Ni3CuO6 (R-3), neutral O vacancy, O-rich by ML-r2SCAN => ΔEf 1.5 eV
NiCeB₃C (I4̄2m) by ML-r2SCAN => electrical resistivity at 300 K 64 μΩ·cm
ScYSi₄CN₆ (P6₃mc), N_Sc center by ML-r²SCAN with HSE06 band edges (remark: further charges may be stable) => (+/0) thermodynamic transition level above the valence band edge 1.2 eV
AmMgLa₂N₆(1 0 1̄) slab (P2₁/c), from the bulk band edges by ML-HSE06 => ionisation energy 4.2 eV
MgAl4SiAs6 (R-3m) by ML-r2SCAN => optical dielectric constant 10
amorphous Mg59B23Cr18 oxide by ML-r²SCAN+rVV10 (remark: a learned potential made the glass) => density (d) 3.3 g/cm³
a-SiO₂-B₂O₃-HfO₂-Y₂O₃ (18.4 mol% HfO₂, 14.1 mol% B₂O₃ and 8.6 mol% Y₂O₃, balance SiO₂) by ML-r²SCAN with HSE06's shift (remark: a learned potential made the glass; this method failed a lab check) => predicted Tauc gap energy ET 6.4 eV
NiTa₁₂Zr₃ (R3̄m) by ML-PBEsol + SOC => electrical resistivity at 300 K 98 μΩ·cm
Sr₂Pt(1 1 0) slab (I4/mcm) by ML-r2SCAN => surface energy γ 0.6 J m⁻²
Al₃Ge₂Sb₂Te₉As (Cc) by ML-r²SCAN+rVV10 => modulus of rigidity (G) 14 GPa
Sc₂SeS₂ (Immm), Pd_Sc center, under the most favorable growth conditions for the defect by ML-r²SCAN with HSE06 band edges (remark: further charges may be stable) => formation energy for EF in the middle of the band gap 1.4 eV
LaY₀.₇₅Ga₀.₂₅O₃/NaTaO₃ heterojunction on a (001) BaHf₀.₅Ge₀.₅O₃ substrate by an ML model of a dielectric-dependent hybrid + SOC (remark: this method failed a lab check) => valence band offset ΔEv (positive if lower in NaTaO₃) 0.0 eV